Bi4Ag4ZrAc2Te13 (space group C2/m, No. 12) by ML-r²SCAN shifted to the HSE06 gap + SOC -> n_∞ 4.38
Mg2SiS4 (space group Pnma, No. 62) by ML-r²SCAN shifted to the HSE06 gap -> n_∞ 2.19
TiZnMgO4 (space group C2/c, No. 15) by ML-r²SCAN+U shifted to the HSE06 gap -> n_∞ 2.01
Ba5Sb4 (space group Cmce, No. 64) by ML-r²SCAN+rVV10 shifted to the HSE06 gap -> n_∞ 3.15
Ca3La2Te6 (space group P321) by ML-r²SCAN+rVV10 shifted to the HSE06 gap -> n_∞ 2.69
K2Ga2O7B2 (space group P2_1/c, No. 14) by ML-r²SCAN shifted to the HSE06 gap -> n_∞ 1.561
Nb3HoO6 (space group P6_322, No. 182) by ML-r²SCAN shifted to the HSE06 gap -> n_∞ 2.85
GaZr2RbSe12 (space group P2_1/m, No. 11) by ML-r²SCAN+rVV10 shifted to the HSE06 gap -> n_∞ 2.82
Rb2CaCdAs2 (space group Ibam) by ML-r²SCAN+rVV10 shifted to the HSE06 gap -> n_∞ 2.63
Ra2PN3 (space group Cmcm, No. 63) by ML-r²SCAN shifted to the HSE06 gap -> n_∞ 2.27
AgNaCs2Cl4 (space group P4mm, No. 99) by ML-r²SCAN+rVV10 shifted to the HSE06 gap -> n_∞ 1.67
Na2Ba3S4 (space group C2/m, No. 12) by ML-r²SCAN+rVV10 shifted to the HSE06 gap -> n_∞ 2.04
VInCaO5 (space group C2/c, No. 15) by ML-r²SCAN shifted to the HSE06 gap -> n_∞ 1.96
Rb2LiFe2WBr14 (space group Fm-3m) by ML-r²SCAN+U+rVV10 shifted to the HSE06 gap -> n_∞ 2.16
MnZrSe3 (space group P-1) by ML-r²SCAN+rVV10 shifted to the HSE06 gap -> n_∞ 3.27
C5F5Ge (space group Pnma, No. 62) by ML-r²SCAN+rVV10 shifted to the HSE06 gap -> n_∞ 1.72
ZrBa3S5 (space group I4/mcm, No. 140) by ML-r²SCAN+rVV10 shifted to the HSE06 gap -> n_∞ 2.33
ZnGa2Te4 (space group Pc) by ML-r²SCAN+rVV10 shifted to the HSE06 gap -> n_∞ 2.96
K3SbTe4 (space group I-43m) by ML-r²SCAN+rVV10 shifted to the HSE06 gap -> n_∞ 2.55
NaMnTiO4 (space group C2/c) by ML-r²SCAN+U shifted to the HSE06 gap -> n_∞ 2.07
Cr2Sr3O8 (space group P-1, No. 2) by ML-r²SCAN shifted to the HSE06 gap -> n_∞ 2.02
Sr3Al3TeAu3S8 (space group P-1, No. 2) by ML-r²SCAN+rVV10 shifted to the HSE06 gap -> n_∞ 2.37
Bi6Fe3Ga8In4S30 (space group Cc, No. 9) by ML-r²SCAN shifted to the HSE06 gap -> n_∞ 2.54
HfTlGaMo2O11 (space group Pc) by ML-r²SCAN shifted to the HSE06 gap -> n_∞ 2.20
RbK4Br5 (space group C2/m) by ML-r²SCAN+rVV10 shifted to the HSE06 gap -> n_∞ 1.61
CsHg2Cl5 (space group P21/m) by ML-r²SCAN+rVV10 shifted to the HSE06 gap -> n_∞ 1.87
BaNaPS4 (space group P2_1/m, No. 11) by ML-r²SCAN+rVV10 shifted to the HSE06 gap -> n_∞ 2.09
C17H13BrFNO (space group P-1) by ML-r²SCAN+rVV10 shifted to the HSE06 gap -> n_∞ 1.83
ScNa3Cl6 (space group C2, No. 5) by ML-r²SCAN shifted to the HSE06 gap + SOC -> n_∞ 1.64
C6H26N4O10Cr2 (space group P-1, No. 2) by ML-r²SCAN+rVV10 shifted to the HSE06 gap -> n_∞ 1.62
YKP2SeS6 (space group C2, No. 5) by ML-r²SCAN+rVV10 shifted to the HSE06 gap -> n_∞ 2.23
V2Rb2I4OF3 (space group P2_1, No. 4) by ML-r²SCAN+U+rVV10 shifted to the HSE06 gap -> n_∞ 2.00